Machine-learning estimates for real and hypothetical materials:

We ran ML-r²SCAN+rVV10 on Be(0001)/rutile-structured IrO2(100) (remark: this method failed a lab check) and found that its ideal work of separation is 4.63 J/m2. We ran ML-r²SCAN+rVV10 on Na(110) on VSi-ended V3Si(001) (A15 structure) (remark: this method failed a lab check) and found that its ideal work of separation is 1.32 J/m2. When Ni(001)/Sc-terminated aluminium diboride-structured ScB2(0001) is calculated with ML-r²SCAN+rVV10 (remark: this method failed a lab check), the ideal work of separation is 4.59 J/m2. When CuAu(101)/rock salt-structured LiCl(110) is calculated with ML-r²SCAN+rVV10 (remark: this method failed a lab check), the ideal work of separation is 0.52 J/m2. When Ca(001)/molybdenum disilicide-structured WSi2(001) is calculated with ML-r²SCAN+rVV10 (remark: this method failed a lab check), the ideal work of separation is 2.36 J/m2. We ran ML-r²SCAN+rVV10 on Mo(110) on NaTaO3(010) (orthorhombic perovskite structure) (remark: this method failed a lab check) and found that its ideal work of separation is 0.86 J/m2. When Ir(111)/tugarinovite-structured WO2(111) is calculated with ML-r²SCAN+rVV10 (remark: this method failed a lab check), the ideal work of separation is 2.22 J/m2. We ran ML-r²SCAN+rVV10 on Cd(0001)/HfO2(−111) (baddeleyite type) (remark: this method failed a lab check) and found that its ideal work of separation is 0.56 J/m2. We ran ML-r²SCAN+rVV10 on Os(0001)/Al-terminated γ-LiAlO2-structured LiAlO2(101) (remark: this method failed a lab check) and found that its ideal work of separation is 1.76 J/m2. When Ga(010)/rutile-structured MgF2(101) is calculated with ML-r²SCAN+rVV10 (remark: this method failed a lab check), the ideal work of separation is 0.37 J/m2. When In(101)/Si-terminated W5Si3-structured W5Si3(110) is calculated with ML-r²SCAN+rVV10 (remark: this method failed a lab check), the ideal work of separation is 1.52 J/m2. We ran ML-r²SCAN+rVV10 on Rh(001)/paratellurite-structured TeO2(100) (remark: this method failed a lab check) and found that its ideal work of separation is 1.36 J/m2. When Pt(111) on Mo2B(101) (CuAl2 structure) is calculated with ML-r²SCAN+rVV10 (remark: this method failed a lab check), the ideal work of separation is 4.98 J/m2. When Sc(0001)/orthorhombic perovskite-structured CaTiO3(100) is calculated with ML-r²SCAN+rVV10 (remark: this method failed a lab check), the ideal work of separation is 2.64 J/m2. When Ti(0001) on TiO2(101) (rutile structure) is calculated with ML-r²SCAN+rVV10 (remark: this method failed a lab check), the ideal work of separation is 3.68 J/m2. When Pb(111) on HfC(110) (rock salt structure) is calculated with ML-r²SCAN+rVV10 (remark: this method failed a lab check), the ideal work of separation is 2.36 J/m2. We ran ML-r²SCAN+rVV10 on Ni(111)/fluorite-structured CeO2(110) (remark: this method failed a lab check) and found that its ideal work of separation is 1.75 J/m2. We ran ML-r²SCAN+rVV10 on Zr(0001) on VC(110) (rock salt structure) (remark: this method failed a lab check) and found that its ideal work of separation is 5.38 J/m2. We ran ML-r²SCAN+rVV10 on Ni(111) on HfSi(111) (FeB structure) (remark: this method failed a lab check) and found that its ideal work of separation is 4.09 J/m2. We ran ML-r²SCAN+rVV10 on Cu(001)/thortveitite-structured Y2Si2O7(110) (remark: this method failed a lab check) and found that its ideal work of separation is 0.96 J/m2. When Ag(001)/scheelite-structured BaWO4(001) is calculated with ML-r²SCAN+rVV10 (remark: this method failed a lab check), the ideal work of separation is 0.49 J/m2. When TiN(001)/tungsten carbide-structured MoC(10−10) is calculated with ML-r²SCAN+rVV10 (remark: this method failed a lab check), the ideal work of separation is 2.53 J/m2. We ran ML-r²SCAN+rVV10 on Ru(0001)/rhombohedral trifluoride-structured AlF3(11−20) (remark: this method failed a lab check) and found that its ideal work of separation is 0.40 J/m2. When La(111)/rutile-structured IrO2(101) is calculated with ML-r²SCAN+rVV10 (remark: this method failed a lab check), the ideal work of separation is 4.89 J/m2. When Au(111)/scheelite-structured CaWO4(001) is calculated with ML-r²SCAN+rVV10 (remark: this method failed a lab check), the ideal work of separation is 0.43 J/m2. We ran ML-r²SCAN+rVV10 on Sb(0001)/anti-anatase-structured Mo2N(100) (remark: this method failed a lab check) and found that its ideal work of separation is 1.43 J/m2. When Ce(001) on Al-ended Ti3AlC2(0001) (312 MAX structure) is calculated with ML-r²SCAN+rVV10 (remark: this method failed a lab check), the ideal work of separation is 2.60 J/m2. When K(110)/thortveitite-structured Y2Si2O7(110) is calculated with ML-r²SCAN+rVV10 (remark: this method failed a lab check), the ideal work of separation is 0.43 J/m2. When Mg(0001)/Al2O3(0001) (corundum type) is calculated with ML-r²SCAN+rVV10 (remark: this method failed a lab check), the ideal work of separation is 1.01 J/m2. We ran ML-r²SCAN+rVV10 on Mg(0001) on WSi2(001) (molybdenum disilicide structure) (remark: this method failed a lab check) and found that its ideal work of separation is 2.16 J/m2. We ran ML-r²SCAN+rVV10 on Ag(001)/ζ-Fe2N-structured V2C(111) (remark: this method failed a lab check) and found that its ideal work of separation is 2.39 J/m2. We ran ML-r²SCAN+rVV10 on Hf(0001)/thortveitite-structured Y2Si2O7(111) (remark: this method failed a lab check) and found that its ideal work of separation is 1.80 J/m2.